Values estimated by a neural network for materials that may not exist (not calculations)

Within ML-HSE, NpPuS3 [Pnma] is found to have an estimated bandgap of 1.06 eV.

Within ML-HSE, BeSrPF [P4/nmm] is found to have an estimated bandgap of 1.99 eV.

Within ML-HSE, NiPr2O4 [P42/ncm] (remark: 4f levels left out) is found to have an estimated bandgap of 3.37 eV.

InTa6C2S3 [C2/c] was studied in ML-HSE, where its estimated bandgap equals 0.00 eV.

Cr4HO6 [R3] was studied in ML-HSE, where its estimated bandgap equals 4.07 eV.

Within ML-HSE, Pd14Ni2V5Nb35Ta16 [P4mm] is found to have an estimated bandgap of 0.00 eV.

Within ML-DD-r²SCANH with spin-orbit coupling, Bi2BaO4 [I41/a] is found to have an estimated bandgap of 4.25 eV.

Bi6Al6PuO20 [P-3m1] was studied in ML-HSE, where its estimated bandgap equals 2.74 eV.

Li2H18C17N4O12 [P21/c] was studied in ML-HSE, where its estimated bandgap equals 3.23 eV.

Within ML-HSE, BaWP2O8 [C2/m] is found to have an estimated bandgap of 2.00 eV.

Ga2Zn3MgSO6 [P-1] was studied in ML-HSE, where its estimated bandgap equals 3.13 eV.

AlGa2P3 [Cc] was studied in ML-GW (G0W0@r²SCAN), where its estimated bandgap equals 2.51 eV.